Fe8Ga (space group R-3) was studied in ML-r2SCAN, where its modulus of rigidity equals 71 GPa. K4RhIr3 intermetallic (space group No. 47) was studied in ML-r2SCAN, where its modulus of rigidity equals 16.1 GPa. ZrNiGa intermetallic (space group No. 216) was studied in ML-r²SCAN+rVV10, where its modulus of rigidity equals 58 GPa. CaScFe3Si3N8 (space group No. 81) was studied in ML-r2SCAN, where its modulus of rigidity equals 74 GPa. Within ML-r2SCAN, ErHoAl intermetallic (space group No. 74) is found to have a modulus of rigidity of 38.6 GPa. Within ML-r2SCAN, the manganese rhodium zinc boride Mn2Rh5ZnB2 (space group No. 127) is found to have a modulus of rigidity of 96 GPa. the cesium mercury vanadium telluride CsHgVTe4 (space group No. 63) was studied in ML-r²SCAN+U, where its modulus of rigidity equals 6.9 GPa. Ru2Pt3 (space group R-3m) was studied in ML-r2SCAN, where its modulus of rigidity equals 114 GPa. Mg3Pd3Sn (space group Cmmm) was studied in ML-r2SCAN, where its modulus of rigidity equals 32.0 GPa. Within ML-r2SCAN, Pd5Pb3 (space group Pmma) is found to have a modulus of rigidity of 24.9 GPa. Within ML-r2SCAN, SbPt3S (space group No. 167) is found to have a modulus of rigidity of 25.3 GPa. Within ML-r2SCAN, SiBiSe (space group P3m1) is found to have a modulus of rigidity of 11.4 GPa.